These calculated values have been blurred a little, so none is exact

Compound; Space group; Case; Theory; Remark; Result
Hf0.5Zr0.5O2 in hafnia's polar orthorhombic form, with Hf and Zr in alternate (001) planes; -; substitutional scandium on the hafnium sublattice next to tantalum replacing a hafnium atom; approximate HSE06; -; (0/-1) level measured from the valence band maximum 4.9 eV
3C-SiC; F-43m; B on Si's site; approximate HSE06; -; ε(0/-1) above the valence band maximum 0.85 eV
monoclinic HfO2; -; F on O's site next to Si on Hf's site; approximate HSE06; -; ε(0/-1) referenced to the valence band edge 4.9 eV
monoclinic Ga2O3; -; Si-on-Ga substitution in the first coordination shell of a vacant Ga site; approximate HSE06; "the host may rearrange around Si_Ga–v_Ga(+1); Si_Ga–v_Ga can rearrange into a lower defect"; ε(+1/-2) referenced to the valence band edge 2.11 eV